{"formula": "MnSiO3", "sg": "I41/a", "case": "(001) surface", "xc": "ML-DFT (r2SCAN)", "surface energy per unit area [J m-2]": 1.03}
{"formula": "orthorhombic Ba2TeO4", "sg": "Pbam, No. 55", "xc": "ML-r²SCANh", "ε_s": 21.2}